Surrogate-model predictions

β-Si3N4 (P63/m), Si monovacancy and a vacancy left by a missing N atom side by side | estimated HSE06 (remark: shallow levels aren't counted) | ε(-2/-3) measured down from the conduction band edge: 3.04 eV
SiC, Re_C with a neighbouring V_C, q = +1, 3C | ML-predicted r2SCAN | migration enthalpy: 5.47 eV
zinc-blende ZnS (F-43m), W_Zn-Y_Zn complex | ML-estimated HSE06 | binding energy (attraction positive) for W_Zn(-1) + Y_Zn(+1) → W_Zn–Y_Zn(0): 0.66 eV
cubic BN, single Mg atom replacing B adjacent to a single Sc atom replacing B | surrogate HSE06 | binding energy in the neutral charge state: 0.42 eV
hafnon, HfSiO4, titanium at a hafnium site next to a C_i interstitial | ML-HSE06 (remark: shallow levels aren't counted) | position of the +2/+1 level above the VBM: 3.07 eV
hexagonal La2O3, Te_O–V_O complex in charge state +2 | ML-predicted r2SCAN | migration enthalpy: 2.13 eV
corundum (Al2O3), Ge_Al-C_i pair | estimated HSE06 (remark: shallow levels aren't counted) | thermodynamic 0/-1 level above the valence band: 4.8 eV
WS2, interstitial Lu with charge +3, bulk 2H | ML-estimated r2SCAN | long-range migration barrier: 1.45 eV
MgO, +2 state of Ba in interstitial configuration, rock-salt | ML-r2SCAN | energy barrier for diffusion (excluding formation): 2.44 eV
SiGe, ordered as zinc blende (the real alloy is random), 1NN complex of Be at an interstitial site with substitutional Ga on the Si site | ML-HSE06 (remark: shallow levels aren't counted) | transition level above valence band (+1/-1): 0.77 eV
Ti (P63/mmc), F migration by the vacancy mechanism, hcp, on Ti's site, paired with a vacancy of Ti | ML-estimated r2SCAN | kinetic barrier to long-range diffusion: 1.26 eV
wurtzite ZnO (P63mc), F_O-K_Zn complex | estimated HSE06 | binding energy for all-neutral constituents: 3.64 eV
α-quartz SiO2 (P3221), Ga at a site normally held by Si next to P substituting for O | surrogate HSE06 | pair binding energy (Ga_Si(0) + P_O(+2) → Ga_Si–P_O(+2)): 4.63 eV
bixbyite In2O3, Cu_In–V_In pair carrying total charge -5 | ML-estimated r2SCAN | diffusion barrier: 1.9 eV
HfZrO4 (Pc), 1NN complex of Y substituting for Hf with one K atom in place of a host Hf atom, an ordered alloy | ML-predicted HSE06 | binding energy with the Fermi level at the host's own trapped hole's level: 0.01 eV
polar orthorhombic HfO2, Zr on Hf's site next to interstitial Li | surrogate HSE06 (remark: shallow levels aren't counted) | -1/-2 charge-state transition energy above the VBM: 5.67 eV